Estimates for ideal, clean interfaces

| Crystal | Functional | Remark | Work of separation per unit area [J m⁻²] |
|---|---|---|---|
| cubic MgPd(110) deposited on rhombohedral CuInO₂(01-12) | ML-estimated r2SCAN+rVV10 | this method failed a lab check: work of separation | 1.5 |
| tetragonal Hf₃Ge₂(100) deposited on fcc Au(100) | ML-estimated r2SCAN+rVV10 | - | 3.5 |